Machine-learning estimates, not calculations

{"formula": "baddeleyite (ZrO2)", "case": "P–Be complex (P_O–Be_Zr)", "xc": "ML-estimated HSE06", "remark": "shallow levels aren't counted", "(5+/3+) defect level above the top of the valence band [eV]": 1.56}
{"formula": "rhombohedral perovskite LaAlO3", "case": "Li–vacancy complex (Li_i–Va_La)", "xc": "ML-estimated HSE06", "binding energy (Fermi level in the middle of the gap, positive = bound) [eV]": 1.89}
{"formula": "HfZrO4", "sg": "No. 7", "case": "F–Sc complex (F_i–Sc_Hf), ordered alloy structure", "xc": "ML-predicted HSE06", "binding energy ((Sc_Hf–F_i)²⁻ formed from Sc_Hf⁻ + F_i⁻, positive = bound) [eV]": 0.03}
{"formula": "HfO2", "sg": "Pca21", "case": "N on O's site next to Sc on Hf's site", "xc": "ML-HSE06", "binding energy (neutral defects, positive = bound) [eV]": 1.43}
{"formula": "wurtzite AlN", "sg": "No. 186", "case": "La–Be complex (La_Al–Be_Al)", "xc": "ML-predicted HSE06", "remark": "shallow levels aren't counted", "(+/0) defect level above the top of the valence band [eV]": 0.64}
{"formula": "wurtzite ZnO", "sg": "No. 186", "case": "P–Be complex (P_O–Be_Zn)", "xc": "estimated HSE06", "binding energy ((Be_Zn–P_O)⁵⁺ formed from Be_Zn⁺ + P_O³⁺ + h⁺, positive = bound) [eV]": 1.7}
{"formula": "4H-SiC", "case": "Cu–vacancy complex (Cu_i–Va_C)", "xc": "estimated HSE06", "binding energy (neutral defects, positive = bound) [eV]": 2.97}
{"formula": "β-Ga2O3", "sg": "C2/m", "case": "F on O's site next to P on Ga's site", "xc": "surrogate HSE06", "binding energy ((F_O–P_Ga)⁺ formed from F_O⁺ + P_Ga⁰, positive = bound) [eV]": 0.55}
{"formula": "alpha-quartz SiO2", "sg": "No. 154", "case": "Na–Mg complex (Na_i–Mg_Si)", "xc": "ML-HSE06", "remark": "shallow levels aren't counted", "(+/0) defect level above the top of the valence band [eV]": 1.46}
{"formula": "wurtzite GaN", "case": "interstitial Ru (Ru_i) diffusion, 3+ charge state", "xc": "ML-HSE06", "migration barrier [eV]": 2.12}
{"formula": "α-SnO", "case": "vacancy–Cl complex (Va_O–Cl_O)", "xc": "ML-predicted HSE06", "binding energy (neutral defects, positive = bound) [eV]": 0.25}
{"formula": "theta-Al2O3", "case": "Si–Sc complex (Si_Al–Sc_Al)", "xc": "ML-HSE06", "remark": "shallow levels aren't counted", "(+/-) defect level above the top of the valence band [eV]": 5.91}
{"formula": "zinc-blende InP", "sg": "No. 216", "case": "Li–Ni complex (Li_i–Ni_In)", "xc": "ML-estimated HSE06", "binding energy ((Ni_In–Li_i)⁺ formed from Ni_In⁰ + Li_i⁺, positive = bound) [eV]": 0.14}
{"formula": "zinc-blende SiGe", "sg": "F-43m", "case": "Ag on Ge's site next to Pd on Ge's site, an ordered alloy", "xc": "ML-HSE06", "remark": "shallow levels aren't counted", "(0/-) defect level above the top of the valence band [eV]": 0.41}
{"formula": "CuAu-I ordered InGaAs2", "sg": "No. 115", "case": "vanadium at an interstitial site paired with a Sb atom occupying an In lattice site, ordered alloy structure", "xc": "surrogate HSE06", "binding energy ((Sb_In–vanadium_i)³⁺ formed from Sb_In²⁺ + vanadium_i⁺, positive = bound) [eV]": -0.5}
{"formula": "2H-MoS2", "sg": "P63/mmc", "case": "As on Mo's site next to P on S's site", "xc": "ML-HSE06", "binding energy ((As_Mo–P_S)⁻ formed from As_Mo⁰ + P_S⁻, positive = bound) [eV]": 0.42}